According to ML-HSE06 + spin-orbit coupling, In0.125Ga0.875N/In0.125Al0.875N on ZnS(0001) (remark: this method failed a lab check) has a hole barrier from In0.125Ga0.875N into In0.125Al0.875N of 0.63 eV. According to ML-HSE06 + spin-orbit coupling, In0.8125Ga0.1875P/Si0.46875Ge0.5Sn0.03125 on GaAs(110) (remark: this method failed a lab check) has a hole barrier from In0.8125Ga0.1875P into Si0.46875Ge0.5Sn0.03125 of -0.54 eV. At the ML-HSE06 + spin-orbit coupling level, the AlN/In0.125Al0.375Ga0.5N interface on GaN(0001) (remark: this method failed a lab check) shows a hole barrier from AlN into In0.125Al0.375Ga0.5N of -0.42 eV. At the ML-HSE06 + spin-orbit coupling level, the In0.0625Al0.5625Ga0.375As/In0.5Al0.3125Ga0.1875As interface on InP(001) (remark: this method failed a lab check) shows a hole barrier from In0.0625Al0.5625Ga0.375As into In0.5Al0.3125Ga0.1875As of 0.02 eV. At the ML-HSE06 + spin-orbit coupling level, the In0.125Al0.875As0.25P0.75/InxAl1−xP (x = 0.3125) interface on AlAs0.3125P0.6875(001) (remark: this method failed a lab check) shows a hole barrier from In0.125Al0.875As0.25P0.75 into In0.3125Al0.6875P of 0.02 eV. According to ML-HSE06 + spin-orbit coupling, the AlxGa1−xP (x = 0.8125)/In0.125Al0.875As0.125P0.875 interface on In0.3125Ga0.6875As(110) (remark: this method failed a lab check) has a hole barrier from Al0.8125Ga0.1875P into In0.125Al0.875As0.125P0.875 of 0.02 eV. According to ML-HSE06 + spin-orbit coupling, the InP/In0.25Al0.75As0.5625Sb0.4375 interface on InAs(001) (remark: this method failed a lab check) has a hole barrier from InP into In0.25Al0.75As0.5625Sb0.4375 of -0.33 eV. According to ML-HSE06 + spin-orbit coupling, the CdS1−xTex (x = 0.4375)/In0.5Al0.25Ga0.25As interface on InP(001) (remark: this method failed a lab check) has a hole barrier from CdS0.5625Te0.4375 into In0.5Al0.25Ga0.25As of -0.23 eV. At the ML-HSE06 + spin-orbit coupling level, Si0.125Ge0.875/Si0.9375Sn0.0625 on Ge(001) (remark: this method failed a lab check) shows a hole barrier from Si0.125Ge0.875 into Si0.9375Sn0.0625 of 0.38 eV. According to ML-HSE06 + spin-orbit coupling, the GaSb/In0.3125Al0.125Ga0.5625As0.5Sb0.5 interface on GaSb(001) (remark: this method failed a lab check) has a hole barrier from GaSb into In0.3125Al0.125Ga0.5625As0.5Sb0.5 of 0.24 eV. At the ML-HSE06 + spin-orbit coupling level, the Si1−xGex (x = 0.03125)/GaAs interface on GaAs(001) (remark: this method failed a lab check) shows a hole barrier from Si0.96875Ge0.03125 into GaAs of -0.06 eV. At the ML-HSE06 + spin-orbit coupling level, the InAs/In0.25Ga0.75As0.8125P0.1875 interface on InAs0.25P0.75(001) (remark: this method failed a lab check) shows a hole barrier from InAs into In0.25Ga0.75As0.8125P0.1875 of 0.00 eV. According to ML-HSE06 + spin-orbit coupling, the Hg0.25Zn0.75S0.1875Se0.8125/AlxGa1−xAs (x = 0.75) interface on GaAs(001) (remark: this method failed a lab check) has a hole barrier from Hg0.25Zn0.75S0.1875Se0.8125 into Al0.75Ga0.25As of -0.33 eV. According to ML-HSE06 + spin-orbit coupling, the GaAs1−xSbx (x = 0.9375)/InP interface on InAs(110) (remark: this method failed a lab check) has a hole barrier from GaAs0.0625Sb0.9375 into InP of 0.88 eV. At the ML-HSE06 + spin-orbit coupling level, the In0.0625Ga0.9375As0.9375P0.0625/InAs1−xPx (x = 0.1875) interface on GaAs(001) (remark: this method failed a lab check) shows a hole barrier from In0.0625Ga0.9375As0.9375P0.0625 into InAs0.8125P0.1875 of -0.26 eV. At the ML-HSE06 + spin-orbit coupling level, the Si1−xGex (x = 0.9375)/Si1−xGex (x = 0.53125) interface on In0.3125Ga0.6875P(110) (remark: this method failed a lab check) shows a hole barrier from Si0.0625Ge0.9375 into Si0.46875Ge0.53125 of 0.40 eV. According to ML-HSE06 + spin-orbit coupling, the ZnSe1−xTex (x = 0.1875)/AlxGa1−xAs (x = 0.1875) interface on GaAs(001) (remark: this method failed a lab check) has a hole barrier from ZnSe0.8125Te0.1875 into Al0.1875Ga0.8125As of -0.45 eV. At the ML-HSE06 + spin-orbit coupling level, the ZnS0.375Se0.3125Te0.3125/Si1−xGex (x = 0.875) interface on InAs(001) (remark: this method failed a lab check) shows a hole barrier from ZnS0.375Se0.3125Te0.3125 into Si0.125Ge0.875 of -1.02 eV. At the ML-HSE06 + spin-orbit coupling level, the MgS1−xSex (x = 0.125)/AlAs1−xPx (x = 0.1875) interface on GaAs(001) (remark: this method failed a lab check) shows a hole barrier from MgS0.875Se0.125 into AlAs0.8125P0.1875 of -1.94 eV. According to ML-HSE06 + spin-orbit coupling, Zn0.875Cd0.125Se/Ge on Zn0.875Cd0.125Se(001) (remark: this method failed a lab check) has a hole barrier from Zn0.875Cd0.125Se into Ge of -1.45 eV. According to ML-HSE06 + spin-orbit coupling, the InxGa1−xAs (x = 0.4375)/Si0.875Ge0.0625Sn0.0625 interface on Ge(110) (remark: this method failed a lab check) has a hole barrier from In0.4375Ga0.5625As into Si0.875Ge0.0625Sn0.0625 of 0.14 eV. At the ML-HSE06 + spin-orbit coupling level, the GaAs/GaAs1−xSbx (x = 0.75) interface on InP(001) (remark: this method failed a lab check) shows a hole barrier from GaAs into GaAs0.25Sb0.75 of -0.46 eV. At the ML-HSE06 + spin-orbit coupling level, Si0.96875Ge0.03125/Ge on Si0.25Ge0.75(001) (remark: this method failed a lab check) shows a hole barrier from Si0.96875Ge0.03125 into Ge of -0.64 eV. At the ML-HSE06 + spin-orbit coupling level, the InxGa1−xSb (x = 0.25)/Al0.625Ga0.375As0.1875Sb0.8125 interface on InAs0.8125Sb0.1875(001) (remark: this method failed a lab check) shows a hole barrier from In0.25Ga0.75Sb into Al0.625Ga0.375As0.1875Sb0.8125 of 0.33 eV.